Calculated results with some random noise added

Task: estimate the approximate HSE06 result for a vacancy on the O sublattice in the first coordination shell of the O monovacancy in m-HfO2.
Answer: binding energy of the pair in charge state -3 0.65 eV